Estimated by a model fitted to DFT

formula, functional, remark, W_sep [J/m²]
F-43m YNiSb(110) on top of Fm-3m KH(110), ML-predicted r2SCAN+rVV10, -, 0.84
Fm-3m Co₂MnSi(110) on top of I4/mmm Pt₂Si(112), ML-predicted r2SCAN+rVV10, -, 3.96
P6₃/mcm Hf₅Si₃(0001) on top of R-3m YOF(01-12), ML-predicted r2SCAN+rVV10, this method failed a lab check: work of separation, 1.62
Pm-3m TmMg(110) on Pm-3n V3Ge(110), ML-predicted r2SCAN+rVV10, -, 3.12
Ir(111)/rutile-structured GeO₂(101), ML-predicted r2SCAN+rVV10, this method failed a lab check: a work of adhesion's change between two substrates, 1.49
Pm-3m Ti₃InN(111) on top of R-3 CrCl₃(0001), ML-predicted r2SCAN+rVV10, this method failed a lab check: work of separation, 0.65
P-42₁c Pd₄S(100) on top of R-3 MgTiO₃(01-12), ML-predicted r2SCAN+rVV10, this method failed a lab check: work of separation, 1.49
Pm-3m NdZn(100) on top of P-1 Mg₂V₂O₇(001), ML-predicted r2SCAN+rVV10, this method failed a lab check: work of separation, 1.68
Fm-3m CaF₂(111) on top of Cccm SrGa₂Te₄(010), ML-predicted r2SCAN+rVV10, -, 0.35
Pm-3m TmIn₃(110) on top of Pm-3n Nb₃Pt(110), ML-predicted r2SCAN+rVV10, -, 3.21
R-3m Ti₅Al₂C₃(0001) on top of I4₁md NbP(103), ML-predicted r2SCAN+rVV10, -, 4.26
Ba(110)/HfN(001), ML-predicted r2SCAN+rVV10, "this method has passed no lab check, and failed one on pairs that react", 1.05
Pm-3m TmMg(110) on top of F-43m ZnTe(110), ML-predicted r2SCAN+rVV10, this method failed a lab check: work of separation, 1.64
Pm-3n Mo₃Si(110) on top of Pm-3n V₃Sb(110), ML-predicted r2SCAN+rVV10, -, 6.83
Ti(0001)/MoSi-terminated Mo₃Si(001), ML-predicted r2SCAN+rVV10, "this method has passed no lab check, and failed one on pairs that react", 4.75
R-3 BaSnF₆(10-10) on top of I4₁/a CaZnF₄(001), ML-predicted r2SCAN+rVV10, -, 0.8
P2₁/m ZrTe₃(10-1) on top of P2₁3 RhSi(110), ML-predicted r2SCAN+rVV10, -, 1.09
Fm-3m SrS(100) on top of P6₃/mmc SrAgP(10-14), ML-predicted r2SCAN+rVV10, -, 0.69
Pm-3m Ni3Si(100) on Fm-3m TbAs(100), ML-predicted r2SCAN+rVV10, -, 2.85
Pnma TiSi(210) on top of P4₂/mnm MnF₂(100), ML-predicted r2SCAN+rVV10, this method failed a lab check: work of separation, 1.06
Cmcm AgCuS(010) on F-43m CdTe(110), ML-predicted r2SCAN+rVV10, -, 0.58
Cmc2₁ Ge₂ON₂(110) on top of C2/c BiO₂(100), ML-predicted r2SCAN+rVV10, -, 1.75
Pm-3n Nb₃Au(111) on top of P4₂/nmc HfO₂(101), ML-predicted r2SCAN+rVV10, this method failed a lab check: work of separation, 2.2
P-42₁c Pd₄S(001) on top of Fm-3m VN(100), ML-predicted r2SCAN+rVV10, -, 2.22
Pnma CoB(110) on top of P4/mmm CoPt(001), ML-predicted r2SCAN+rVV10, -, 4.27
P4/mmm MnPt(101) on top of C2/m Lu₂Si₂O₇(110), ML-predicted r2SCAN+rVV10, this method failed a lab check: work of separation, 1.03
Pm-3m TiRu(100) on P4/mmm NbRu(101), ML-predicted r2SCAN+rVV10, -, 5.13
R32 Ni₃Se₂(01-12) on top of Pm-3m MgPd(110), ML-predicted r2SCAN+rVV10, -, 1.17
Pnma PdSi(101) on top of P6₃/mmc BN(0001), ML-predicted r2SCAN+rVV10, this method failed a lab check: work of separation, 0.38
P63/mmc Ru(10-10) on Pm-3m NbIr3(100), ML-predicted r2SCAN+rVV10, -, 6.16
I222 Ag₂BaSnSe₄(001) on top of P6₃mc CdSe(11-20), ML-predicted r2SCAN+rVV10, -, 0.63
R-3m BaTiF₆(10-10) on top of Pnma Sr₃SiO(010), ML-predicted r2SCAN+rVV10, -, 1.42